Estimated by a model fitted to DFT

Compound  Symmetry  System  Method  Result
monoclinic hafnium(IV) oxide  No. 14  Te-Al pair (Te_O–Al_Hf)  estimated HSE06 hybrid DFT  complex binding energy for neutral defects (energy cost of separating the pair) 3.03 eV
4H-carborundum  -  K-As pair (K_Si–As_Si)  ML-estimated HSE06 hybrid DFT  complex binding energy for (As_Si-K_Si)^{×} formed from As_Si^{•} + K_Si′ (energy cost of separating the pair) 0.71 eV
2H-tungsten(IV) selenide  No. 194  Mo-Lu pair (Mo_W–Lu_W)  ML-HSE06 hybrid DFT  complex binding energy for neutral defects (energy cost of separating the pair) 0.02 eV
bixbyite In2O3  Ia-3  Cl on O's site next to Ge on In's site  ML-predicted HSE06 hybrid DFT  complex binding energy for neutral defects (energy cost of separating the pair) -0.34 eV
zinc-blende ZnSe  -  Ge-F pair (Ge_Zn–F_Se)  ML-estimated HSE06 hybrid DFT  complex binding energy for (F_Se-Ge_Zn)^{•} formed from F_Se^{•} + Ge_Zn^{×} (energy cost of separating the pair) 1.05 eV
corundum (aluminum(III) oxide)  -  Y-P pair (Y_Al–P_Al)  surrogate HSE06 hybrid DFT  complex binding energy for neutral defects (energy cost of separating the pair) 0.47 eV
rutile germanium(IV) oxide  No. 136  N-F pair (N_i–F_O)  estimated HSE06 hybrid DFT  complex binding energy for Fermi level at the conduction band minimum (energy cost of separating the pair) 1.14 eV
α-quartz silicon(IV) oxide  No. 154  Zn-Sr pair (Zn_Si–Sr_Si)  ML-predicted HSE06 hybrid DFT  complex binding energy for (Sr_Si-Zn_Si)^{•} formed from Sr_Si^{•} + Zn_Si^{×} (energy cost of separating the pair) 2.84 eV
beta-trisilicon tetranitride  No. 176  Nb-B pair (Nb_Si–B_Si)  ML-predicted HSE06 hybrid DFT  complex binding energy for Fermi level at the conduction band minimum (energy cost of separating the pair) -0.36 eV
red copper oxide (Cu2O)  No. 224  Zr-Ta pair (Zr_Cu–Ta_Cu)  ML-estimated HSE06 hybrid DFT  complex binding energy for neutral defects (energy cost of separating the pair) 0.39 eV
wurtzite gallium mononitride  No. 186  O-C pair (O_i–C_N)  surrogate HSE06 hybrid DFT  complex binding energy for (C_N-O_i)^{••••} formed from C_N^{•••} + O_i^{•} (energy cost of separating the pair) 2.76 eV
zinc-blende InP  F-43m  Be on In's site next to I on P's site  ML-predicted HSE06 hybrid DFT  complex binding energy for neutral defects (energy cost of separating the pair) 2.13 eV
diamond-cubic germanium  No. 227  Pd-Ni pair (Pd_Ge–Ni_Ge)  estimated HSE06 hybrid DFT  complex binding energy for Fermi level at the conduction band minimum (energy cost of separating the pair) 0.13 eV
diamond cubic Si  Fd-3m  interstitial Cl next to interstitial vanadium (V, which isn't a vacancy)  ML-HSE06 hybrid DFT  complex binding energy for (Cl_i-vanadium_i)^{×} formed from Cl_i^{×} + vanadium_i^{×} (energy cost of separating the pair) 1.41 eV
monoclinic zirconium(IV) oxide  -  Si-In pair (Si_Zr–In_Zr)  estimated HSE06 hybrid DFT  complex binding energy for neutral defects (energy cost of separating the pair) 0.76 eV
beta-Ga2O3  C2/m  Sn on Ga's site next to Y on Ga's site  ML-HSE06 hybrid DFT  complex binding energy for Fermi level in the middle of the gap (energy cost of separating the pair) -0.03 eV
hafnium zirconate (HfZrO4)  No. 7  Zn-Ga pair (Zn_Zr–Ga_Zr), ordered alloy  ML-HSE06 hybrid DFT  complex binding energy for (Ga_Zr-Zn_Zr)^{×} formed from Ga_Zr^{×} + Zn_Zr^{×} (energy cost of separating the pair) 0.93 eV
zinc-blende gallium monoarsenide  No. 216  Mn-Li pair (Mn_i–Li_i)  ML-estimated HSE06 hybrid DFT  complex binding energy for (Li_i-Mn_i)^{×} formed from Li_i^{•} + Mn_i^{×} + e⁻ (energy cost of separating the pair) 0.22 eV
hexagonal La2O3  P-3m1  Ag on La's site next to Si on La's site  ML-estimated HSE06 hybrid DFT  complex binding energy for (Ag_La-Si_La)′′′ formed from Ag_La′′ + Si_La′ (energy cost of separating the pair) 0.24 eV
BN  F-43m  F on N's site next to a vacancy of N  ML-estimated HSE06 hybrid DFT  complex binding energy for (F_N-Va_N)′ formed from F_N^{×} + Va_N′ (energy cost of separating the pair) 1.84 eV
ZnTe  F-43m  Li on Zn's site next to Si on Zn's site  estimated HSE06 hybrid DFT  complex binding energy for Fermi level in the middle of the gap (energy cost of separating the pair) 0.71 eV
zircon-type ZrSiO4  -  Y-P pair (Y_Si–P_Si)  surrogate HSE06 hybrid DFT  complex binding energy for Fermi level in the middle of the gap (energy cost of separating the pair) 0.5 eV
anatase titanium(IV) oxide  -  Na-Zn pair (Na_i–Zn_Ti)  estimated HSE06 hybrid DFT  complex binding energy for neutral defects (energy cost of separating the pair) 2.85 eV
rhombohedral lanthanum aluminium oxide  No. 167  H-Mo pair (H_i–Mo_La)  surrogate HSE06 hybrid DFT  complex binding energy for neutral defects (energy cost of separating the pair) 1.9 eV